PdC4N2H8O4 bilayer; ML-r²SCAN+rVV10 (remark: this method failed a lab check); energy per unit area required to separate the layers: 0.399 J m⁻²